Machine-learning estimates, not calculations

| Compound | Space group | System | Functional | Remark | Result |
|---|---|---|---|---|---|
| monoclinic Ga2O3 | - | Li on Ga's site next to interstitial Cl | estimated HSE06 | shallow levels aren't counted | CBM-referenced depth of ε(+2/+1) 3.52 eV |
| monoclinic ZrO2 | - | Te substituting for O directly beside N on the O sublattice | ML-estimated HSE06 | shallow levels aren't counted | +7/+5 thermodynamic level below the CBM 4.49 eV |
| Hf0.5Zr0.5O2 in hafnia's polar orthorhombic form, with Hf and Zr in alternate (001) planes | - | Te at an O site beside substitutional Ga on the Zr sublattice | surrogate HSE06 | shallow levels aren't counted | transition level below conduction band (+7/+5) 4.88 eV |
| bulk 2H-MoS2 | - | first-neighbour pair formed by an extra Ni atom between lattice sites and the Cl_i defect | estimated HSE06 | shallow levels aren't counted | ε(+2/+1) measured down from the conduction band edge 1.24 eV |
| zinc-blende InP | - | F on P's site next to Sr on In's site | ML-predicted HSE06 | shallow levels aren't counted | depth of the +1/0 level below the CBM 0.15 eV |
| α-Al2O3 | - | Fe_Al substitutional defect paired with the B-on-Al substitution at nearest-neighbour distance | ML-predicted HSE06 | shallow levels aren't counted | +1/0 thermodynamic level below the CBM 6.74 eV |
| wurtzite GaN | - | Se in place of one N atom beside As on the N site | ML-predicted HSE06 | shallow levels aren't counted | transition level below conduction band (+2/+1) 2.91 eV |
| hexagonal BN | - | Cu_i-Fe_i complex | ML-estimated HSE06 | shallow levels aren't counted | +3/+2 level below the conduction band minimum 5.52 eV |
| baddeleyite-type HfO2 | - | vacancy of Hf next to interstitial Fe | surrogate HSE06 | shallow levels aren't counted | distance of the -1/-2 level below the conduction band 3.23 eV |
| MgO | Fm-3m | In on Mg's site next to interstitial Na | surrogate HSE06 | shallow levels aren't counted | transition level below conduction band (+1/0) 0.35 eV |
| wurtzite AlN | - | Y substituting for Al next to substitutional Zn on the Al site | estimated HSE06 | shallow levels aren't counted | CBM-referenced depth of ε(+1/0) 5.41 eV |